| Crystal | Symmetry | Functional | Long-wavelength refractive index |
|---|---|---|---|
| Sr8O21 | P-1 | ML-r²SCAN+U shifted to the HSE06 gap | 1.71 |